These calculated values have been blurred a little, so none is exact.

The predicted E_seg relative to the bulk for Sb for Si in plane 1 (site 1, with 2 Pt and 2 Si as neighbours) at a contact of amorphous Pt0.50Si0.50 on Si, sample 2, using approximate r2SCAN (Ansatz, on VASP's structure, k points: 4, spin orbit: False), is -1.16 eV.
The energy to transfer the dopant from the GaAs interior to the interface for Si in place of Al or Ga at the interface of Al0.25Ga0.75As on GaAs(001) (0.78×10¹⁴ per cm²), according to approximate r²SCAN, is about -0.07 eV.
Approximate r²SCAN puts the max. E_TS over solute jumps for the lithium–vacancy pair moving on the zinc sublattice in cubic ZnTe (F-43m, zinc-blende, q = -3) (remark: The guest and the vacancy have formal charges of one sign, so they may repel, and be kept together only by the definition) at 0.36 eV.
Property: valence band offset E_v(AgNbO₃) − E_v(Ba₀.₅Ca₀.₅Hf₀.₇₅Ge₀.₂₅O₃); system: an AgNbO₃/Ba₀.₅Ca₀.₅Hf₀.₇₅Ge₀.₂₅O₃ heterostructure, strained to Ba₀.₅Ca₀.₅Hf₀.₇₅Ge₀.₂₅O₃ (001); approximate dielectric-dependent hybrid + SOC value: about 1.01 eV.
We consider a complex of sulfur incorporated on the carbon sublattice and boron incorporated on the carbon sublattice in 4H-SiC (P6₃mc), for which the approximate HSE E_b (positive means attraction) for neutral defects is about 2.66 eV.
For the W_ad (unrelaxed) for monolayer MoSSe (S side down) on TiN(100), the approximate r2SCAN+rVV10 value is about 0.36 J/m^2.
For hafnium hopping between interstitial positions in rhombohedral YOF (R-3m, rhombohedral, q = +4) (remark: r2SCAN's barrier changed by +0.34 eV from the smaller supercell to the larger, so it may not be converged in the cell's size; In r2SCAN the search met a form with two or more host atoms on other elements' sites, 3.1 eV under the path's top; The lowest form's or the saddle's largest moves, in the smaller cell and then in HSE06, add up to over 0.8 Å, so HSE06's value is less sure), the upper limit on E_mig for 3D diffusion at the approximate r²SCAN level of theory is about 4.45 eV.
The approximate r²SCAN number for the metastable (0/+1) CTL above the VBM of F on O's site next to F on O's site in HfSiO4 (I41/amd) (remark: F_O–F_O(0) has rearranged away from the named sites; the host may rearrange around F_O–F_O(0)) is 3.01 eV.
What does approximate r2SCAN (Ansatz, on a learned potential's structure, mesh ang: 32) give for the E_seg per defect of a (21-30) GB in Ru (configuration 2) with interstitial C at site 1? about -0.91 eV.
Here the metastable (0/+1) CTL above the VBM for a complex of a chlorine interstitial and a bismuth substitutional in diamond cubic Si (Fd-3m) is given by approximate HSE as about 1.14 eV.
Note that the approximate r²SCAN diffusion activation energy Q for the gallium–vacancy pair moving on the iridium sublattice in cubic Ir (Fm-3m, fcc) is 4.6 eV.
With exchange and correlation described by approximate HSE06 + SOC, the valence band offset E_v(ZnS₀.₀₆₂₅Se₀.₉₃₇₅) − E_v(Zn₀.₄₃₇₅Cd₀.₅₆₂₅S) for a ZnS₁₋ₓSeₓ (x = 0.9375)/ZnₓCd₁₋ₓS (x = 0.4375) heterostructure, strained to GaAs (001) is about 0.5 eV.
